| crystal | space group | functional | energy of formation [eV per atom] |
|---|---|---|---|
| C₄H₉Cl₂PO₂ | P2₁2₁2₁, No. 19 | ML-r2SCAN+rVV10 | -0.54 |